Task: estimate the ML-r2SCAN and r2SCAN+rVV10 result for AcAgCaTe3 (P2_1/m).
Answer: static dielectric constant 14.4